These calculated values have been blurred a little, so none is exact.

With exchange and correlation described by approximate HSE06 + spin-orbit coupling, the valence band offset of In0.4375Al0.1875Ga0.375As with respect to In0.25Al0.75As for In0.4375Al0.1875Ga0.375As/In0.25Al0.75As on GaP0.375Sb0.625(001) is about 0.2 eV.
The electron Schottky barrier for Pd2Ga on a 6H-SiC(0001) substrate (remark: this method failed its lab check), according to approximate r²SCAN with HSE06 band edges, is about 1.19 eV.
Estimated 3D migration barrier for Re migration by the vacancy mechanism in Ni (Fm-3m, fcc, on Ni's site, paired with a vacancy of Ni) (approximate r2SCAN): 2.08 eV.
Using approximate r²SCAN (VASP, relaxed), we find that the change in electron barrier height (ΔΦB,n) for a-Ti0.50Si0.50/Si interface model 14 with As_Si in plane 3 (site 1, 4 Si in the first shell) is about -0.33 eV.
If approximate HSE06 is used for Zn_i diffusion in α-quartz SiO2 (2+ charge state), the resulting migration energy (Em) parallel to [0 0 1] is 0.15 eV.
Going by approximate r2SCAN, the segregation energy from bulk Si0.5Ge0.5 for interstitial sodium at the interface of Si0.5Ge0.5 grown on (001)-oriented silicon (0.84×10¹⁴ per cm²) (remark: the alloy is an ordered stand-in) should be about 0.00 eV.
With the approximate r2SCAN functional, the highest solute-jump saddle-point energy Esp for Mg migration by the vacancy mechanism in Cu (Fm-3m, fcc, on Cu's site, paired with a vacancy of Cu) works out to about 0.39 eV.
[approximate HSE06] The metastable trap depth Ec − Et (5-/6-) for W at the Hf position in ordered Hf0.5Zr0.5O2 (#7, an ordered alloy) (remark: some electrons of W_Hf(-6) may be the host's own; W_Hf(-6) may not be converged; the host may rearrange around W_Hf(-6)) is about 0.08 eV.
At the approximate r2SCAN level, the highest solute-jump saddle-point energy Esp for Zr-vacancy-assisted migration of Zr-site Ge in rocksalt ZrN is about 0.25 eV.
Going by approximate HSE06, the complex binding energy (positive if bound) for neutral defects for the complex formed by Zn at the Ga position and a vacancy on the P sublattice in zincblende GaP (remark: v_P can rearrange into a lower defect) should be about 2.36 eV.
As for the complex formed by Be at the In position and a vacancy on the P sublattice in zincblende InP (#216), the metastable trap depth Ec − Et (+/0) with approximate HSE06 comes out at about 0.88 eV.
Property: segregation energy per defect; system: the Mo Σ27(552) GB with S segregated to the small-volume substitutional site; approximate r²SCAN (VASP, on a learned potential's structure, coarse mesh) value: about -2.4 eV.
With approximate HSE06, the trap level Et − Ev (-/2-) for Si on Hf's site next to Ti on Hf's site in monoclinic HfO2 (P21/c) is 4.53 eV.
As for P4/mmm TiAl(110)/C2/m Sb2AsS2(20-1) (remark: this method failed a lab check: work of separation), the work of separation (WoS) with approximate r²SCAN+rVV10 comes out at 2.2 J m⁻².
According to approximate HSE06, the trap depth Ec − Et (2+/0) for the complex formed by S at the O position and an O self-interstitial in monoclinic HfO2 (#14) (remark: S_O–O_i(+2) has rearranged away from the named sites; S_O–O_i(0) has rearranged away from the named sites) equals about 2.5 eV.
The approximate HSE06 + spin-orbit coupling value of the dopant segregation energy referenced to the bulk for a-Ti0.50Si0.50/Si contact sample #14 with Si-site P in the film (site #4, neighbors 5 × Ti, 3 × Si) is -1.25 eV.
The entry for R3m InSe(0001)/Pmc21 AlInN2(110) [wurtzite (10-10)] records the approximate r²SCAN+rVV10 work of separation (WoS) as 0.4 J m⁻².
We report the approximate HSE06 complex binding energy (positive if bound) for Cu_Zn⁰ + Si_Zn²⁺ + e⁻ -> (Cu_Zn-Si_Zn)⁺ for the complex formed by Cu at the Zn position and Si at the Zn position in wurtzite ZnO (#186) as about 0.91 eV.
